## Cu(001)–SrO(001) (rock salt type) interface
ML-r2SCAN+rVV10 with HSE06 band edges results
φBn: 2.2 eV

## Pt(111) on LaAlO3(11−20) (rhombohedral perovskite structure)
ML-r2SCAN+rVV10 with HSE06 band edges results
φBn: 2.3 eV

## Ru(0001)–KBr(110) (rock salt type) interface
ML-r2SCAN+rVV10 with HSE06 band edges results
φBn: 2.1 eV

## Ir(111)–B2O3(01−11) (trigonal boria type) interface
ML-r2SCAN+rVV10 with HSE06 band edges results
φBn: 4.0 eV